Surrogate-model predictions

wurtzite BeO, W atom at an interstitial site in the +3 charge state
functional: ML-estimated HSE06
migration energy: 2.26 eV

Y2O3, vacancy-assisted Nb on Y sites (with V_Y) carrying total charge -1, bixbyite
functional: ML-estimated HSE06
migration barrier: 3.34 eV